# Predictions of a model fitted to DFT for possibly hypothetical materials

Formula & Space group & Case & Theory & Vacuum work function [eV] \\
\hline
Re3TiSc2 & R-3m & (01-12) face & ML-r2SCAN & 3.71 \\